Estimates for ideal, clean interfaces

copper (110)/PbTi3O7 (100) junction; estimated r²SCAN+rVV10 (remark: this method failed a lab check: work of separation); work of separation 1.02 J/m²
palladium silicide (10-10)/gold (110) junction; estimated r²SCAN+rVV10; work of separation 2.64 J/m²
I4/mmm La2BiO2(101) on Fm-3m SrF2(111); estimated r²SCAN+rVV10 (remark: this method failed a lab check: work of separation); work of separation 0.65 J/m²
Ibam SiS2(010) on P21/c La2Si2O7(011); estimated r²SCAN+rVV10; work of separation 0.29 J/m²
iron platinum (001)/dimolybdenum boride (211) junction; estimated r²SCAN+rVV10; work of separation 5.08 J/m²
iridium (110)/bismuth dioxide (100) junction; estimated r²SCAN+rVV10 (remark: this method failed a lab check: work of separation); work of separation 2.25 J/m²
YMg (110)/niobium (110) junction; estimated r²SCAN+rVV10; work of separation 2.75 J/m²
MnGa (001)/titanium trialuminide (001) junction; estimated r²SCAN+rVV10; work of separation 4.27 J/m²
Pm-3m SrMg(111) on Fm-3m HfB12(111); estimated r²SCAN+rVV10; work of separation 3.02 J/m²
scandium arsenide (100)/copper(II) sulfide (0001) junction; estimated r²SCAN+rVV10; work of separation 1.11 J/m²
zinc cyanamide (100)/monoclinic alumina (100) junction; estimated r²SCAN+rVV10; work of separation 0.56 J/m²
aluminum diboride (0001)/Nb3Au (110) junction; estimated r²SCAN+rVV10; work of separation 4.87 J/m²